# Neural-network predictions for materials that may not exist (not simulated directly)

Compound & Symmetry & Case & Theory & Remark & Result \\
\hline
Ac1 S1 Se1 & Pnma, No. 62 & F_S center & ML-DD-RSH-CAM & further charges may be stable & (+1/0) donor level above the valence band 1.03 eV \\
bilayer MoCu2S4 & - & - & ML-r²SCAN+rVV10 & this method failed a lab check & energy per unit area required to separate the layers 0.282 J m-2 \\
NiAl(110) on KTaO3(110) (cubic perovskite structure) & - & - & ML-r²SCAN+rVV10 & this method failed a lab check & reversible work per unit area to separate the interface into two free surfaces 0.95 J m-2 \\
crystalline Mo3Ti on amorphous HfO2 & - & - & ML-r2SCAN & a learned potential made the glass & unrelaxed work of separation 2.92 J m-2 \\
Co(0001) on B-ended ZrB2(0001) (aluminium diboride structure) & - & - & ML-r²SCAN+rVV10 & this method failed a lab check & reversible work per unit area to separate the interface into two free surfaces 5.15 J m-2 \\
ScTi3Co2 & Pmc21 & - & ML-r2SCAN & - & B_0 124 GPa \\
a-Co35B31Fe20P14 & - & - & ML-r2SCAN & a learned potential made the glass; the modulus is about 15% above a fully relaxed glass's & elastic modulus 199 GPa \\
BaSiO3(001) (P2_12_12_1) with a Dy2O3(110) (Ia-3) overlayer & - & - & ML-r²SCAN+rVV10 with HSE06 band edges & 4f levels left out & valence band offset ΔE_v (positive if lower in BaSiO3) 0.89 eV \\
Cr1 Mg3 N4 & Pmn2_1, No. 31 & - & ML-r2SCAN & - & effective mass of holes 2.13 m₀ \\
Bi1 O3 Y1 & R3c, No. 161 & - & ML-HSE06 & - & high-frequency dielectric constant ε_∞ 4.48 \\
R-3m Cd2AsCl(10-14) on F-43m ZnSe(110) & - & - & ML-r²SCAN+rVV10 with HSE06 band edges & - & valence band offset ΔE_v (positive if lower in ZnSe) 0.43 eV \\
Ag1 Cl4 Ga1 & P-42c, No. 112 & V_Cl center & ML-DD-RSH-CAM & further charges may be stable & (+1/0) donor level above the valence band 4.05 eV \\